Estimates for ideal, clean interfaces

As2Te3(001) with a RuAl(100) overlayer; estimated r2SCAN+rVV10 (remark: this method failed a lab check: work of separation); interfacial work of separation: 3.98 J/m^2
FeSe2(010) with a Ba2BiSbO6(10-14) overlayer; estimated r2SCAN+rVV10; interfacial work of separation: 0.8 J/m^2
I4/mcm Ta2B(001) on I4/mmm Y2BiO2(001); estimated r2SCAN+rVV10; interfacial work of separation: 2.79 J/m^2
HfB12(110) with an YB12(110) overlayer; estimated r2SCAN+rVV10; interfacial work of separation: 6.52 J/m^2
BaAl2O4(0001) with a PbI2(0001) [4H polytype] overlayer; estimated r2SCAN+rVV10; interfacial work of separation: 0.27 J/m^2
Nb3Si(100) with a Ta2Te3(20-1) overlayer; estimated r2SCAN+rVV10; interfacial work of separation: 1.47 J/m^2
Fm-3m Al(110) on R-3m KErTe2(0001); estimated r2SCAN+rVV10 (remark: this method failed a lab check: work of separation); interfacial work of separation: 0.24 J/m^2
Mg3Sb2(10-11) with a ScPt(110) overlayer; estimated r2SCAN+rVV10 (remark: this method failed a lab check: work of separation); interfacial work of separation: 1.4 J/m^2
Pm-3m YZn(110) on Cmcm CaAg(111); estimated r2SCAN+rVV10; interfacial work of separation: 1.64 J/m^2
ZnSiAs2(101) with a Fe(110) overlayer; estimated r2SCAN+rVV10 (remark: this method failed a lab check: work of separation); interfacial work of separation: 1.99 J/m^2
BaGeF6(01-12) with a MgB2(10-11) overlayer; estimated r2SCAN+rVV10 (remark: this method failed a lab check: work of separation); interfacial work of separation: 0.83 J/m^2
Sb2AsS2(20-1) with a Co2FeAl(110) overlayer; estimated r2SCAN+rVV10 (remark: this method failed a lab check: work of separation); interfacial work of separation: 1.63 J/m^2